| Formula | Theory | Remark | low-frequency dielectric constant |
|---|---|---|---|
| a-GaGeSiTe (atomic ratio Ga:Ge:Si:Te = 11:33:19:37) | ML-r2SCAN | a learned potential made the glass | 19.2 |
| a-ZrNH (atomic ratio Zr:N:H = 54:8:38, 2.211 g/cc) | ML-r2SCAN | a learned potential made the glass | 16.7 |
| a-Si–Ta–O–N (21.2 at.% Si, 14.1 at.% Ta, 38.8 at.% O and 25.9 at.% N) | ML-r2SCAN | a learned potential made the glass | 11.0 |
| amorphous C57P27Al16 oxide | ML-r2SCAN | a learned potential made the glass | 4.50 |
| amorphous Hf83Mg17 oxynitride with 17% N | ML-r2SCAN | a learned potential made the glass | 20.1 |
| a-Si–Y–Ca–O (16.7 at.% Si, 14.8 at.% Y, 6.5 at.% Ca and 62 at.% O) | ML-r2SCAN | a learned potential made the glass | 11.0 |
| a-Si–Zr–B–O–N (21.5 at.% Si, 10.9 at.% Zr, 1.7 at.% B, 62.5 at.% O and 3.3 at.% N) | ML-r2SCAN | a learned potential made the glass | 7.7 |
| a-La–Y–O–N (25 at.% La, 18.1 at.% Y, 41.6 at.% O and 15.4 at.% N) | ML-r2SCAN | a learned potential made the glass | 24.9 |
| a-Ti–La–Si–O (19.9 at.% Ti, 13.5 at.% La, 2.1 at.% Si and 64.4 at.% O) | ML-r2SCAN | a learned potential made the glass | 24.1 |
| a-Hf–Si–Al–O (27.8 at.% Hf, 4.7 at.% Si, 1 at.% Al and 66.5 at.% O) | ML-r2SCAN | a learned potential made the glass | 16.1 |
| a-Si–Sr–P–O (29.1 at.% Si, 4.5 at.% Sr, 1 at.% P and 65.3 at.% O) | ML-r2SCAN | a learned potential made the glass | 5.17 |
| a-B–Al–O–N (27.8 at.% B, 17.8 at.% Al, 26.1 at.% O and 28.3 at.% N) | ML-r2SCAN | a learned potential made the glass | 6.81 |
| amorphous Ge83Al12Na5 oxynitride with 66% N | ML-r2SCAN | a learned potential made the glass | 10.3 |
| amorphous Sb27Ge17S50Se6 | ML-r2SCAN | a learned potential made the glass | 14.6 |
| a-GeSbSe (atomic ratio Ge:Sb:Se = 12:13:75) | ML-r2SCAN | a learned potential made the glass | 12.4 |
| a-SiB:H (51 at.% Si, 34 at.% B and 15 at.% H, 2.183 g/cc) | ML-r2SCAN | a learned potential made the glass | 17.5 |
| a-TiSnTe (atomic ratio Ti:Sn:Te = 37:21:42) | ML-r2SCAN | a learned potential made the glass | 25.6 |
| a-In–Si–P–La–O (26.6 at.% In, 7.1 at.% Si, 2.6 at.% P, 1.1 at.% La and 62.5 at.% O) | ML-r2SCAN | a learned potential made the glass | 13.1 |
| a-TaGeSbTe (atomic ratio Ta:Ge:Sb:Te = 3:29:17:51) | ML-r2SCAN | a learned potential made the glass | 37.1 |
| amorphous In66W18Ge9N7 oxide | ML-r2SCAN | a learned potential made the glass | 15.2 |
| a-Si–B–O–N (24.3 at.% Si, 11.4 at.% B, 61 at.% O and 3.2 at.% N) | ML-r2SCAN | a learned potential made the glass | 3.77 |
| amorphous Ta60Al40 oxide | ML-r2SCAN | a learned potential made the glass | 13.1 |
| a-SbCNH (atomic ratio Sb:C:N:H = 26:30:16:28, 2.690 g/cc) | ML-r2SCAN | a learned potential made the glass | 15.0 |
| a-B–Al–O–N (38.7 at.% B, 3.8 at.% Al, 44.8 at.% O and 12.6 at.% N) | ML-r2SCAN | a learned potential made the glass | 4.17 |